# Values estimated by a neural network for real and hypothetical materials

- Ni4Co6Li [P-3m1, No. 164]: ML-r2SCAN estimated band gap 0.00 eV
- amorphous W80N16P4: ML-r2SCAN (remark: a learned potential made the glass) density 16.65 g/cm³
- MnPdIrO6 [P-31c], (10-12) surface: an ML model of the study of adsorption in HSE06 (starting from r²SCAN's structures) adsorption energy of NH3 by HSE06 -1.48 eV
- FeCo4Al [P4/nmm], (103) surface: ML-BEEF-vdW, on RPBE's structures adsorption energy of S by BEEF-vdW -2.17 eV
- Al2Sr2BaP4 [C2/m, No. 12]: ML-r²SCAN+rVV10 bulk modulus 52 GPa
- In0.9375Ga0.0625As0.6875P0.3125–GaAs0.125Sb0.875 heterointerface (substrate: InAs(001)): ML-HSE06+SOC (remark: this method failed a lab check) electron barrier from the first layer into the second 0.60 eV
- P63/mmc Os(0001) on Pnma Zr3N4(101): ML-r²SCAN+rVV10 with HSE06 band edges (remark: this method failed a lab check) electron barrier 0.53 eV
- RhCr2C [Cm, No. 8]: ML-r2SCAN resistivity at 300 K 47 μΩ cm
- HfSiS/SnS2 monolayer: ML-r²SCAN+rVV10 with HSE06 band edges (remark: this method failed a lab check) electron barrier 0.25 eV
- NpAgTlTe3 [Cmcm, No. 63], pair of Te_Ag and Ag_Te antisite defects, charge: 0: ML-r2SCAN energy to exchange two nearby atoms 2.41 eV
- GeS2O6 [Pa-3, No. 205], F replacing O (F(O)): ML-DD-RSH-CAM (remark: further charges may be stable) transition level above valence band (0/-1) 5.92 eV
- AgNb0.5Sb0.5O3/KTaO3 on SrTiO3(001): an ML model of a dielectric-dependent hybrid+SOC (remark: this method failed a lab check) electron barrier from the first layer into the second -0.06 eV
- CuIr2F11 [Iba2]: ML-r²SCAN+U+rVV10 estimated band gap 0.07 eV
- WNbCa2O6 [P-42m, No. 111], Nb-on-W antisite defect (Nb(W)): ML-HSE06 (remark: further charges may be stable) transition level above valence band (+1/0) 1.15 eV
- bcc Nb(110)/cubic CsPbF3(110) stack: ML-r²SCAN+rVV10 with HSE06 band edges (remark: this method failed a lab check) electron barrier 1.44 eV
- Al0.6875Ga0.3125As0.4375P0.1875Sb0.375–In0.3125Al0.4375Ga0.25As0.3125P0.6875 heterointerface (substrate: GaAs(001)): ML-HSE06+SOC (remark: this method failed a lab check) hole barrier from the first layer into the second 0.72 eV
- RuCa2O5 [P-1, No. 2]: ML-r2SCAN mean linear thermal expansion at 300 K 9.9 ppm/K
- ZnTe–Zn0.4375Cd0.5625Se0.1875Te0.8125 heterointerface (substrate: ZnTe(001)): ML-HSE06+SOC (remark: this method failed a lab check) electron barrier from the first layer into the second -0.65 eV
- cubic Ca(111)/rhombohedral AgScO2(0001): ML-r²SCAN+rVV10 (remark: this method failed a lab check) work of separation 3.40 J/m²
- Ga3Al4Sc6B [Fmmm, No. 69]: ML-r2SCAN plasma frequency 2.67 eV
- MnY4AsTe2 [P2/m, No. 10]: ML-r²SCAN+rVV10 plasma frequency 2.14 eV
- InGaP2 [I-42d, No. 122], In-on-Ga antisite defect (In(Ga)), at the chemical potential limit most favorable to the defect: ML-r²SCAN with HSE06 band edges (remark: further charges may be stable) formation energy with Fermi level in mid gap 0.05 eV
- Y3TaO7 [C2221], V on Ta's site: ML-r²SCAN with HSE06 band edges (remark: further charges may be stable) transition level above valence band (0/-1) 2.62 eV
- a-P31Co46Cr23: ML-r2SCAN (remark: a learned potential made the glass) formation energy -0.19 eV/atom
- Ge6Sb4TeIr4Ru2 [Pnnm]: ML-r2SCAN bulk modulus 147 GPa
- Zr6Ho7LaO24 [Pbam, No. 55], T = 300 K: ML-r2SCAN isotopically pure lattice thermal conductivity 2.55 W/(m K)
- Ba2VB2O6 [C2/m, No. 12]: ML-r²SCAN+U bulk modulus 92 GPa
- Na13Cu3Sb14RuSO5 [P-1, No. 2]: ML-r²SCAN+rVV10 hole mass 1.27 m_e
- tetragonal Bi2O2Se(103)/tetragonal Bi2OS2(001) interface: ML-r²SCAN+rVV10 with HSE06 band edges valence offset (film less substrate) -0.04 eV
- C2H2Cl2Cu2N3 [Pnna, No. 52]: ML-r²SCAN+rVV10 hole mass 5.3 m_e
- orthorhombic CrHoO3: ML-r²SCAN+U and HSE06 electronic permittivity 4.59
- melt-quenched amorphous 57.4Al2O3-27.8Nb2O5-14.8HfO2 (mol%): ML-r²SCAN with HSE06's shift (remark: a learned potential made the glass; this method failed a lab check) estimated Tauc gap 4.42 eV